Within ML-r2SCAN meta-GGA, Hf4Mg3ZrZn3Rh2 in I4/mmm, No. 139 is found to have a plasma energy ħω_p of 2.9 eV.

Nb3W2 in P-3m1, No. 164 was studied in ML-r2SCAN+rVV10, from the Fermi surface, where its average plasma frequency ωp equals 6.9 eV.